Compound & Functional & Result \\
\hline
Pnma P2O5(100) on R-3c InBO3(10-11) & ML-r2SCAN+rVV10 with HSE06 band edges & valence band lineup (P2O5 measured from InBO3) -3.6 eV \\
monoclinic ZrSe3(001)/rhombohedral Al2O3(01-12) junction & ML-r2SCAN+rVV10 with HSE06 band edges & valence band lineup (ZrSe3 measured from Al2O3) 2.0 eV \\
orthorhombic Sr3SiO(010)/cubic AlSb(110) junction & ML-r2SCAN+rVV10 with HSE06 band edges & valence band lineup (Sr3SiO measured from AlSb) 0.6 eV \\
orthorhombic SnS(100)/tetragonal CuInSe2(103) junction & ML-r2SCAN+rVV10 with HSE06 band edges & valence band lineup (SnS measured from CuInSe2) 0.1 eV \\